A fitted model's guesses for real and hypothetical materials

## orthorhombic ordered In1.5Ga0.5O3 (Cmc21, orthorhombic)
ML-r2SCAN with spin–orbit coupling results
conduction-band spin splitting Δ_c: 0.0 meV

## monoclinic Ti(GeO3)2 (P21/c, monoclinic)
ML-r2SCAN with spin–orbit coupling results
conduction-band spin splitting Δ_c: 0.0 meV